| formula | symmetry | case | method | remark | result |
|---|---|---|---|---|---|
| GaSb/GaAsSb (Sb content 50%) interface, coherently strained to (001)-oriented InP | - | - | ML-HSE06+SOC | this method failed a lab check | conduction-band edge of GaAs0.5Sb0.5 above that of GaSb -0.39 eV |
| cubic BiPdYb | F-43m, No. 216 | - | ML-DFT-r2SCAN | - | E_form -0.90 eV atom⁻¹ |
| orthorhombic Ag9Mg3Y2 | C222, No. 21 | - | ML-DFT-r2SCAN | - | plasma frequency 4.46 eV |
| orthorhombic Nb2K5Po4Cl9 | Immm, No. 71 | Cl vacancy defect, under the most favorable growth conditions for the defect | ML-r²SCAN+rVV10 with HSE06 band edges | further charges may be stable | ΔHf (EF = E_VBM + Eg/2) 1.21 eV |
| bilayer BiSbS4 | - | - | ML-r²SCAN+rVV10 | this method failed a lab check | reversible work of separation per unit interface area 0.266 J/m² |
| tetragonal Ga2GeTe | I-42d, No. 122 | (110) surface | ML-r²SCAN+D4 | - | IP 4.84 eV |
| triclinic ScNaSi3O8 | P-1, No. 2 | - | ML-DFT-r2SCAN | - | conduction-band effective mass 2.66 m0 |
| tetragonal ordered NaBr0.2Cl0.8 | I4/m, No. 87 | - | ML-r²SCAN+rVV10 | - | predicted band gap 5.57 eV |
| IrSb2 | Pnnm | - | ML-DFT-r2SCAN | - | plasma frequency 3.66 eV |
| Re(0001) on WO3(−101) (monoclinic tungsten trioxide structure) | - | - | ML-r²SCAN+rVV10 with HSE06 band edges | - | n-type SBH 0.04 eV |
| InGaSb (In content 31.25%)/In0.4375Al0.5625As0.1875Sb0.8125 interface, coherently strained to (001)-oriented GaSb | - | - | ML-HSE06+SOC | this method failed a lab check | conduction-band edge of In0.4375Al0.5625As0.1875Sb0.8125 above that of In0.3125Ga0.6875Sb 0.39 eV |
| cubic PuYRa2O6 | Fm-3m, No. 225 | absolute temperature 300 K | ML-DFT-r2SCAN | - | lattice thermal conductivity κl in the absence of isotopic disorder 4.4 W m⁻¹ K⁻¹ |
| orthorhombic Cu10GaGe2Se13 | Imm2, No. 44 | - | ML-DFT-HSE06 | - | predicted band gap 0.00 eV |
| hexagonal La4SrSi3O13 | P63, No. 173 | - | ML-DFT-r2SCAN | - | conduction-band effective mass 7.4 m0 |
| tetragonal WBiO4 | I41/a, No. 88 | Bi vacancy hopping, ion charge: 3, path: the easiest | ML-HSE06 on a learned potential's paths | - | migration barrier 2.05 eV |
| rhombohedral Hf3Pb4GeO12 | R3m, No. 160 | - | ML-DFT-HSE06 | without LO-TO splitting | highest Γ-point phonon frequency 832 cm^-1 |